Estimates, from a fitted model

Table. ML-estimated bandgap [eV].
CdC0.9Ba0.1O3, 4.6
Sc1.48SnSb0.52Te4, 0.43
NiSbIO2, 2.2
Li3TaSe4, 3.0
GeCr2Te4 (C2), 0.32
Ba2TeO5, 3.7
Bi2Te1.4S1.6, 0.25
Sr0.9Ba0.1Co2V2O8, 1.7
BiOBr0.15I0.85, 1.7
BaGaAgTe3, 1.2
CsCeAgS3, 1.8
LiSc(SO3)2, 5.8
HfTeO, 1.2
KYMo2O8, 3.8
KMo2O8Rb3, 4.8
AlNaS3, 3.1